A fitted model's guesses for known or invented materials (not first-principles results).

With an ML model of a learned potential, we obtain for amorphous Ge48Si10Se10S32 a mass per unit volume of 3.6 g/cm3.
Calculations on the (211) surface of Mg2Rh3Ge (space group Pm-3n) with ML-r2SCAN yield a work function Φ of 4.1 eV.
With ML-r2SCAN+rVV10 with HSE06 band edges, we obtain for the hexagonal Re(0001)/trigonal La2O3(0001) interface (remark: this method failed a lab check) an electron Schottky barrier of 1.8 eV.
With ML-r2SCAN, we obtain for cesium hexachlorostannate(331) (space group Fm-3m) a γ_surf of 0.1 J/m².